# Surrogate-model predictions for known or invented materials

| compound | theory | remark | electron barrier [eV] |
|---|---|---|---|
| BaGe6/Cd2SeTe (001) interface | ML-r²SCAN with HSE06 band edges | this method failed a lab check | -0.33 |
| YAg/cadmium selenide (000-1) interface | ML-r²SCAN with HSE06 band edges | this method failed a lab check | -0.22 |
| Sc3CoC4 on InAlAs2(110) | ML-r²SCAN with HSE06 band edges | this method failed a lab check | 0.34 |
| ScRh/germanium (001) interface | ML-r²SCAN with HSE06 band edges | this method failed a lab check | 0.32 |
| titanium trialuminide/Ga2AsP (001) interface | ML-r²SCAN with HSE06 band edges | this method failed a lab check | 0.85 |
| Sc3CoC4 on Si(110) | ML-r²SCAN with HSE06 band edges | this method failed a lab check | 0.40 |
| YIn on H-terminated diamond(001) | ML-r²SCAN with HSE06 band edges | this method failed a lab check | 3.76 |
| YNi/N-terminated diamond (111) interface | ML-r²SCAN with HSE06 band edges | this method failed a lab check | 1.30 |